Estimates from a network trained on simulations for materials that may not exist (not calculations)

Calculations on tetragonal CaSc8Te10Se (P4mm) with ML-r2SCAN+rVV10 yield a plasma energy of 2.6 eV.
With ML-DFT (r2SCAN), we obtain for orthorhombic Y11Ti4Ag9 (Cmmm) a plasma energy of 1.9 eV.
With ML-DFT (r2SCAN), we obtain for tetragonal AgAu6Al (P4/mmm) a plasma energy of 7.3 eV.
With ML-DFT (r2SCAN), we obtain for orthorhombic Sc2Pd2Ga (Cmmm) a plasma energy of 4.5 eV.
Calculations on monoclinic Sr4Nb5O15 (C2/m) with ML-DFT (r2SCAN) yield a plasma energy of 3.7 eV.
Calculations on hexagonal Al3Zn2Y3 (P-62m) with ML-DFT (r2SCAN) yield a plasma energy of 3.4 eV.
Calculations on orthorhombic Sc3W3Ru10B4 (Amm2) with ML-DFT (r2SCAN) yield a plasma energy of 2.7 eV.
Calculations on Li2NbCu (P4/mmm) with ML-DFT (r2SCAN) yield a plasma energy of 5.5 eV.
Calculations on hexagonal Ti3Rh2Ga3 (P-62m) with ML-DFT (r2SCAN) yield a plasma energy of 2.8 eV.
Calculations on hexagonal U2Ti3Sb3 (P63/mcm) with ML-DFT (r2SCAN) yield a plasma energy of 1.9 eV.
Calculations on rhombohedral YMg2Pt9 (R-3m) with ML-DFT (r2SCAN) yield a plasma energy of 3.9 eV.
With ML-DFT (r2SCAN), we obtain for orthorhombic Hf8Ti3N9 (Imma) a plasma energy of 3.5 eV.
Calculations on La6SiSe2S3 (I4/mmm) with ML-r2SCAN+rVV10 yield a plasma energy of 3.8 eV.
With ML-DFT (r2SCAN), we obtain for Pd6Ag5Zn (Immm) a plasma energy of 5.9 eV.
Calculations on cubic Bi4Au3O12 (Im-3) with ML-DFT (r2SCAN) yield a plasma energy of 2.1 eV.
Calculations on tetragonal Y2IrAg (P4/mmm) with ML-r2SCAN, from the Fermi surface yield an average plasma frequency of 5.2 eV.
Calculations on orthorhombic Li3La9TeRu2Au6 (Cmcm) with ML-DFT (r2SCAN) yield a plasma energy of 2.0 eV.
Calculations on trigonal NiMn2Te6 (P-31m) with ML-r2SCAN+rVV10 yield a plasma energy of 3.3 eV.
With ML-DFT (r2SCAN), we obtain for cubic Li2PdAs (F-43m) an intraband plasma energy at the r2SCAN level of 5.9 eV.
With ML-DFT (r2SCAN), we obtain for Pt2AuAl (P4/mmm) a plasma energy of 4.5 eV.
With ML-DFT (r2SCAN), we obtain for rhombohedral Y3ZrIr8 (R3m) a plasma energy of 2.8 eV.
With ML-DFT (r2SCAN), we obtain for Ca2VIn3Ga4 (P-4m2) a plasma energy of 3.1 eV.
Calculations on Hf3CuC (Cmcm) with ML-DFT (r2SCAN) yield a plasma energy of 3.0 eV.
With ML-DFT (r2SCAN), we obtain for tetragonal TiCuIn2Ga (I4mm) a plasma energy of 3.8 eV.